Estimated by a model fitted to DFT

| Compound | Theory | Separation work [J/m2] |
|---|---|---|
| I4/mcm Co2B(110) on P-3m1 TiSe2(0001) | ML-estimated r2SCAN+rVV10 | 1.77 |